Machine-learning estimates, not calculations

## Au(111)/LaCuO₃(10-14)
ML-predicted r2SCAN+rVV10 results
W_sep: 1.3 J m⁻²

## Al(110)/BiInO₃(100)
ML-predicted r2SCAN+rVV10 results
remark: this method failed a lab check: work of separation
W_sep: 1.8 J m⁻²

## NbAs(101)/Ho₂O₂Se(0001)
ML-predicted r2SCAN+rVV10 results
remark: this method failed a lab check: work of separation
W_sep: 1.3 J m⁻²

## Mo(110)/GaAs(100)
ML-predicted r2SCAN+rVV10 results
remark: this method failed a lab check: work of separation
W_sep: 3.2 J m⁻²

## BaNiO₃(10-10)/LiC(011)
ML-predicted r2SCAN+rVV10 results
W_sep: 0.6 J m⁻²

## YSi(111)/Nb₃B₂(100)
ML-predicted r2SCAN+rVV10 results
W_sep: 2.9 J m⁻²

## Pm(0001)/BP(111)A
ML-predicted r2SCAN+rVV10 results
remark: this method failed a lab check: work of separation
W_sep: 3.4 J m⁻²

## C2/m Al2O3(100) on Pnnm FeP2(101)
ML-predicted r2SCAN+rVV10 results
W_sep: 0.6 J m⁻²

## I4/mmm Ba4As2O(001) on P63mc AlN(10-10)
ML-predicted r2SCAN+rVV10 results
W_sep: 1.6 J m⁻²

## Pnma PtSi(100) on P4/mmm CoPt(101)
ML-predicted r2SCAN+rVV10 results
W_sep: 3.3 J m⁻²

## P42/mnm SnO2(100) on Pnna BiNbO4(110)
ML-predicted r2SCAN+rVV10 results
W_sep: 1.6 J m⁻²

## Pb(111)/Ti₂N(111) (anti-rutile structure) interface
ML-predicted r2SCAN+rVV10 results
remark: this method has passed no lab check, and failed one on pairs that react
W_sep: 1.6 J m⁻²